Estimates from a network trained on simulations (not calculations):

amorphous Ge27Te69S4 (at.%) was studied in ML-r2SCAN+rVV10 (remark: a learned potential made the glass), where its Young's modulus of elasticity equals 20.3 GPa.